Predictions of a model fitted to DFT for materials that may not exist (not first-principles results):

ML-r2SCAN+rVV10 gives FrSiB2SbO8 in P-1 a mean sound speed of 2.9 km/s.

ML-DFT (r2SCAN) gives V₃GaO₉ in C2/c a vibrational free energy (600 K) of -38 meV/atom.